an ML model of the study of a defect (r2SCAN+rVV10, against HSE06's band edges) predicts that the F<sub>O</sub> defect in Cd<sub>3</sub>Zn<sub>3</sub>Te<sub>4</sub>O<sub>2</sub> [No. 156] (remark: further charges may be stable) has a defect's formation energy in mid-gap, under the growth that favours it of 0.16 eV.

ML-r2SCAN with HSE06 band edges gives interstitial O in Mg3OS2 [Immm] (in the growth that favours it most) (remark: further charges may be stable) a formation energy with Fermi level in mid gap of 2.31 eV.

ML-r2SCAN+rVV10 with HSE06 band edges gives Hg vacancy in HgZn2Te3 [Cmc21] (in the growth that favours it most) (remark: further charges may be stable) a formation energy with Fermi level in mid gap of 0.56 eV.

ML-r2SCAN with HSE06 band edges gives the Mg<sub>Al</sub> defect in SrAl<sub>2</sub>Se<sub>4</sub>O<sub>14</sub> [No. 2] (optimal growth conditions for forming the defect) (remark: further charges may be stable) a formation energy with Fermi level in mid gap of 0.15 eV.

ML-r2SCAN with HSE06 band edges gives the S<sub>i</sub> defect in CdSr<sub>5</sub>S<sub>6</sub> [No. 12] (optimal growth conditions for forming the defect) (remark: further charges may be stable) a formation energy with Fermi level in mid gap of 1.27 eV.

an ML model of the study of a defect (r2SCAN, against HSE06's band edges) predicts that the H<sub>i</sub> defect in In<sub>4</sub>GeS<sub>4</sub> [No. 205] (remark: further charges may be stable) has a defect's formation energy in mid-gap, under the growth that favours it of 0.75 eV.

ML-r2SCAN with HSE06 band edges predicts that the O<sub>i</sub> defect in BaGa<sub>2</sub>O<sub>7</sub>B<sub>2</sub> [No. 155] (optimal growth conditions for forming the defect) (remark: further charges may be stable) has a formation energy with Fermi level in mid gap of 2.42 eV.

ML-r2SCAN with HSE06 band edges predicts that the Ag<sub>i</sub> defect in zinc metatitanate [No. 161] (optimal growth conditions for forming the defect) (remark: further charges may be stable) has a formation energy with Fermi level in mid gap of 4.58 eV.

ML-r2SCAN with HSE06 band edges predicts that the La<sub>Ba</sub> defect in gamma-Ta<sub>2</sub>Ba<sub>4</sub>O<sub>9</sub> [No. 176] (optimal growth conditions for forming the defect) (remark: further charges may be stable) has a formation energy with Fermi level in mid gap of -1.23 eV.

ML-r2SCAN+rVV10 with HSE06 band edges gives the V<sub>Na</sub> defect in NdNaS<sub>2</sub> [No. 166] (optimal growth conditions for forming the defect) (remark: further charges may be stable) a formation energy with Fermi level in mid gap of 0.63 eV.

ML-r2SCAN with HSE06 band edges predicts that the La<sub>In</sub> defect in IGZO [No. 160] (optimal growth conditions for forming the defect) (remark: further charges may be stable) has a formation energy with Fermi level in mid gap of 1.40 eV.

ML-r2SCAN+rVV10 with HSE06 band edges gives the S<sub>Se</sub> defect in Mg<sub>2</sub>SSe [No. 156] (optimal growth conditions for forming the defect) (remark: further charges may be stable) a formation energy with Fermi level in mid gap of 0.00 eV.

ML-r2SCAN with HSE06 band edges predicts that the Ga<sub>P</sub> defect in Al<sub>26</sub>GaP<sub>27</sub> [No. 216] (optimal growth conditions for forming the defect) (remark: further charges may be stable) has a formation energy with Fermi level in mid gap of 2.71 eV.

ML-r2SCAN+rVV10 with HSE06 band edges predicts that Au on Cd's site in HgCdTe2 [P-4m2] (in the growth that favours it most) (remark: further charges may be stable) has a formation energy with Fermi level in mid gap of 0.62 eV.

ML-r2SCAN with HSE06 band edges predicts that the Sc<sub>Ca</sub> defect in SnCa<sub>3</sub>S [No. 221] (optimal growth conditions for forming the defect) (remark: further charges may be stable) has a formation energy with Fermi level in mid gap of 0.49 eV.

ML-r2SCAN with HSE06 band edges gives the Al<sub>Si</sub> defect in olivine-type Ca<sub>2</sub>SiSe<sub>4</sub> (optimal growth conditions for forming the defect) (remark: further charges may be stable) a formation energy with Fermi level in mid gap of -0.07 eV.

an ML model of the study of a defect (r2SCAN+rVV10, against HSE06's band edges) predicts that the Br<sub>i</sub> defect in titanium disulphide [No. 166] (remark: further charges may be stable) has a defect's formation energy in mid-gap, under the growth that favours it of 2.20 eV.

ML-r2SCAN with HSE06 band edges gives interstitial H in BaAlF5 [P21/c] (in the growth that favours it most) (remark: further charges may be stable) a formation energy with Fermi level in mid gap of 1.34 eV.

an ML model of the study of a defect (r2SCAN+rVV10, against HSE06's band edges) gives Al on In's site in InSb [P63mc] (remark: further charges may be stable) a defect's formation energy in mid-gap, under the growth that favours it of 0.03 eV.

ML-r2SCAN with HSE06 band edges predicts that interstitial Se in Tl4Te5Se2O17 [P21] (in the growth that favours it most) (remark: further charges may be stable) has a formation energy with Fermi level in mid gap of 2.46 eV.

ML-r2SCAN with HSE06 band edges predicts that the Li<sub>Sn</sub> defect in SnGaBF<sub>7</sub> [No. 12] (optimal growth conditions for forming the defect) (remark: further charges may be stable) has a formation energy with Fermi level in mid gap of 0.17 eV.

ML-r2SCAN with HSE06 band edges gives the K<sub>Ba</sub> defect in Ga<sub>2</sub>BaSi<sub>2</sub>O<sub>8</sub> [No. 14] (optimal growth conditions for forming the defect) (remark: further charges may be stable) a formation energy with Fermi level in mid gap of 0.36 eV.

ML-r2SCAN with HSE06 band edges gives the Li<sub>Zn</sub> defect in SnZn<sub>2</sub>SiAs<sub>4</sub> [No. 82] (optimal growth conditions for forming the defect) (remark: further charges may be stable) a formation energy with Fermi level in mid gap of 0.13 eV.

ML-r2SCAN+rVV10 with HSE06 band edges predicts that Ho on Ge's site in CuInGeSe4 [I-4] (in the growth that favours it most) (remark: further charges may be stable) has a formation energy with Fermi level in mid gap of 1.90 eV.

ML-r2SCAN with HSE06 band edges gives N on As's site in AuGeAs [C2] (in the growth that favours it most) (remark: further charges may be stable) a formation energy with Fermi level in mid gap of 2.83 eV.

ML-r2SCAN with HSE06 band edges predicts that Mg vacancy in Mg6AlN5 [P63/mcm] (in the growth that favours it most) (remark: further charges may be stable) has a formation energy with Fermi level in mid gap of 3.63 eV.

ML-r2SCAN with HSE06 band edges predicts that the V<sub>La</sub> defect in Al<sub>3</sub>LaO<sub>6</sub> [No. 15] (optimal growth conditions for forming the defect) (remark: further charges may be stable) has a formation energy with Fermi level in mid gap of 2.79 eV.

ML-r2SCAN with HSE06 band edges predicts that the Mg<sub>Y</sub> defect in Y<sub>2</sub>Ba<sub>2</sub>O<sub>5</sub> [No. 12] (optimal growth conditions for forming the defect) (remark: further charges may be stable) has a formation energy with Fermi level in mid gap of 0.68 eV.

an ML model of the study of a defect (r2SCAN+rVV10, against HSE06's band edges) gives a substitutional vanadium impurity at the Si site in In<sub>2</sub>CdSiAs<sub>4</sub> [No. 121] (remark: further charges may be stable) a defect's formation energy in mid-gap, under the growth that favours it of 1.28 eV.

an ML model of the study of a defect (r2SCAN, against HSE06's band edges) gives the Ge<sub>Si</sub> defect in In<sub>6</sub>ZnSiAs<sub>2</sub>Se<sub>9</sub> [No. 156] (remark: further charges may be stable) a defect's formation energy in mid-gap, under the growth that favours it of -0.02 eV.

ML-r2SCAN with HSE06 band edges gives a Ce substitutional on Ag in AgAl3As2Se2 [P-4m2, tetragonal] (in the growth environment that most promotes this defect) (remark: further charges may be stable) a formation energy with Fermi level in mid gap of 2.40 eV.

an ML model of the study of a defect (r2SCAN, against HSE06's band edges) predicts that Al on Si's site in Si3N4 [P63/m] (remark: further charges may be stable) has a defect's formation energy in mid-gap, under the growth that favours it of -0.08 eV.